Task: estimate the ML-r2SCAN+rVV10 result for a-Si0.58Al0.31Y0.11O0.65N0.76 (remark: a learned potential made the glass).
Answer: ρ 3.26 g/cm^3

Task: estimate the ML-DFT-r2SCAN result for amorphous Mo40Si33W18Ni9 (remark: a learned potential made the glass).
Answer: ρ 9.91 g/cm^3

Task: estimate the ML-r2SCAN+rVV10 result for amorphous Hf78Zr15Al7 oxide (remark: a learned potential made the glass).
Answer: ρ 8.60 g/cm^3

Task: estimate the ML-DFT-r2SCAN result for Co91B5Hf4 amorphous alloy (remark: a learned potential made the glass).
Answer: ρ 9.24 g/cm^3

Task: estimate the ML-r2SCAN+rVV10 result for amorphous Hf45Si36La19 oxide (remark: a learned potential made the glass).
Answer: ρ 6.26 g/cm^3

Task: estimate the ML-r2SCAN+rVV10 result for a-B2O3-Ga2O3-SiO2 (molar ratio 35.4:22:42.5) (remark: a learned potential made the glass).
Answer: ρ 2.72 g/cm^3

Task: estimate the ML-r2SCAN+rVV10 result for amorphous In58Al29Si13 oxynitride with 18% N (remark: a learned potential made the glass).
Answer: ρ 5.41 g/cm^3

Task: estimate the ML-r2SCAN+rVV10 result for a-SiO2-HfO2-Y2O3-Lu2O3 (molar ratio 43.3:39.8:9.9:7) (remark: a learned potential made the glass).
Answer: ρ 6.06 g/cm^3

Task: estimate the ML-r2SCAN+rVV10 result for a-Hf0.45B0.37La0.18O0.77N0.63 (remark: a learned potential made the glass).
Answer: ρ 6.97 g/cm^3

Task: estimate the ML-DFT-r2SCAN result for Ca39Co36Zr25 amorphous alloy (remark: a learned potential made the glass).
Answer: ρ 3.87 g/cm^3

Q: What does ML-r2SCAN+rVV10 give for a-Nb2O5-Ta2O5-Al2O3 (molar ratio 50:42:8) (remark: a learned potential made the glass)?
A: The ρ is 5.46 g/cm^3.

Task: estimate the ML-r2SCAN+rVV10 result for amorphous Ge67Te20Se13 (remark: a learned potential made the glass).
Answer: ρ 5.25 g/cm^3

Task: estimate the ML-r2SCAN+rVV10 result for a-HfO2-ZrO2-SiO2 (26 mol% ZrO2 and 21 mol% SiO2, balance HfO2) (remark: a learned potential made the glass).
Answer: ρ 6.91 g/cm^3

Task: estimate the ML-r2SCAN+rVV10 result for a-Si0.75Zr0.16B0.09O0.21N1.17 (remark: a learned potential made the glass).
Answer: ρ 3.39 g/cm^3

Q: What does ML-r2SCAN+rVV10 give for a-Se48La27Ge25 (remark: a learned potential made the glass)?
A: The ρ is 5.52 g/cm^3.

Task: estimate the ML-r2SCAN+rVV10 result for a-Hf0.8Al0.1Si0.05Zr0.05O0.28N1.11 (remark: a learned potential made the glass).
Answer: ρ 9.26 g/cm^3

Task: estimate the ML-r2SCAN+rVV10 result for a-Se49S26As25 (remark: a learned potential made the glass).
Answer: ρ 3.79 g/cm^3

Task: estimate the ML-r2SCAN+rVV10 result for a-La2O3-HfO2-MgO (molar ratio 42.9:34.3:22.9) (remark: a learned potential made the glass).
Answer: ρ 6.71 g/cm^3

Task: estimate the ML-DFT-r2SCAN result for Fe55Ga21Co12Ta12 amorphous alloy (remark: a learned potential made the glass).
Answer: ρ 9.47 g/cm^3

Task: estimate the ML-r2SCAN+rVV10 result for amorphous Zr55Ta45 oxide (remark: a learned potential made the glass).
Answer: ρ 6.71 g/cm^3

Task: estimate the ML-DFT-r2SCAN result for amorphous Fe69Co11Y20 (remark: a learned potential made the glass).
Answer: ρ 6.67 g/cm^3

Q: What does ML-DFT-r2SCAN give for a-Co56N23B11C10 (remark: a learned potential made the glass)?
A: The ρ is 6.94 g/cm^3.

Task: estimate the ML-r2SCAN+rVV10 result for a-Bi2O3-TiO2-Al2O3-Ta2O5 (molar ratio 28.7:52.9:15.4:2.9) (remark: a learned potential made the glass).
Answer: ρ 6.27 g/cm^3

Task: estimate the ML-DFT-r2SCAN result for Zr72Al15Mo13 amorphous alloy (remark: a learned potential made the glass).
Answer: ρ 6.45 g/cm^3

Q: What does ML-r2SCAN+rVV10 give for amorphous Al83Mg13Sn4 oxide (remark: a learned potential made the glass)?
A: The ρ is 3.36 g/cm^3.

Task: estimate the ML-DFT-r2SCAN result for Fe40Mn33Nb16B11 amorphous alloy (remark: a learned potential made the glass).
Answer: ρ 7.25 g/cm^3

Task: estimate the ML-DFT-r2SCAN result for amorphous Co30Fe25Nb20Y25 (remark: a learned potential made the glass).
Answer: ρ 6.87 g/cm^3

Q: What does ML-r2SCAN+rVV10 give for amorphous Pb51Zr25Nb19Bi5 oxide (remark: a learned potential made the glass)?
A: The ρ is 6.88 g/cm^3.

Task: estimate the ML-r2SCAN+rVV10 result for amorphous TiO2/Al2O3/B2O3-doped SiO2 (9.7 mol% TiO2, 4.9 mol% Al2O3 and 3.2 mol% B2O3) (remark: a learned potential made the glass).
Answer: ρ 2.31 g/cm^3

Task: estimate the ML-r2SCAN+rVV10 result for amorphous Si78Mg22 oxynitride with 34% N (remark: a learned potential made the glass).
Answer: ρ 2.73 g/cm^3

Task: estimate the ML-r2SCAN+rVV10 result for a-SnO2-Ga2O3-WO3-In2O3 (molar ratio 72.6:16.1:8.3:3) (remark: a learned potential made the glass).
Answer: ρ 6.36 g/cm^3

Q: What does ML-DFT-r2SCAN give for amorphous Fe29Y15Co19Ga37 (remark: a learned potential made the glass)?
A: The ρ is 7.10 g/cm^3.